Machine-learning estimates, not calculations

compound; system; functional; remark; result
polar orthorhombic HfO2; manganese atom at an interstitial site beside substitutional tungsten on the hafnium sublattice; surrogate HSE06; shallow levels aren't counted; -5/-7 ionization level above the VBM 5.93 eV
SiC; Mo_i carrying total charge +2, 3C; ML-estimated r2SCAN; -; migration barrier 2.41 eV